These calculated values have been blurred a little, so none is exact.

The approximate HSE06 hybrid DFT prediction for the complex binding energy (positive = bound) for neutral defects of the complex formed by substitutional Ga on the Al site and substitutional O on the N site in w-aluminum nitride is about 0.30 eV.
The approximate HSE06 hybrid DFT result for the complex binding energy (positive = bound) for neutral defects of the complex formed by a Si substitutional and an interstitial O atom in diamond-cubic germanium is 1.58 eV.
The table lists the approximate HSE06 hybrid DFT complex binding energy (positive = bound) for neutral defects for the complex formed by substitutional Se on the As site and an interstitial H atom in zinc-blende gallium(III) arsenide as about 1.58 eV.
The complex binding energy (positive = bound) for neutral defects obtained with approximate HSE06 hybrid DFT for the complex formed by substitutional P on the Si site and a C vacancy in zinc-blende silicon carbide is about 0.79 eV.
Approximate HSE06 hybrid DFT | the complex formed by substitutional Sn on the Ga site and substitutional Zn on the Ga site in wurtzite gallium(III) nitride (P6_3mc) | complex binding energy (positive = bound) for neutral defects | 3.11 eV
The complex binding energy (positive = bound) for neutral defects obtained with approximate HSE06 hybrid DFT for the complex formed by an interstitial H atom and an interstitial H atom in rhombohedral LAO (R-3c) is about 3.79 eV.
